K2FeV2O7 (space group No. 113) | ML-r²SCAN+U | widest phonon gap: 210 cm-1
Mg4Al6O12S (space group No. 140) | ML-r2SCAN | widest phonon gap: 3 cm-1
Na3SrVP3 (space group P-1) | ML-r²SCAN+rVV10 | widest phonon gap: 44 cm-1
MoFe3 (space group No. 162) | ML-r2SCAN | widest phonon gap: 0 cm-1
MgCu2O5 (space group Cmcm) | ML-r²SCAN+U | widest phonon gap: 238 cm-1
Sr2AgNbO6 (space group No. 225) | ML-r2SCAN | widest phonon gap: 106 cm-1
Sr5In2Te5Se5 (space group No. 4) | ML-r²SCAN+rVV10 | widest phonon gap: 17 cm-1
NaCdBr3 (space group No. 160) | ML-r²SCAN+rVV10 | widest phonon gap: 2 cm-1
CaMn2P2 (space group I4/mmm) | ML-r2SCAN | widest phonon gap: 14 cm-1
Cr3GaS6 (space group P21) | ML-r2SCAN | widest phonon gap: 5 cm-1
NaF (space group No. 225) | ML-r2SCAN | widest phonon gap: 0 cm-1
Mg4HfS6 (space group C2/m) | ML-r2SCAN | widest phonon gap: 0 cm-1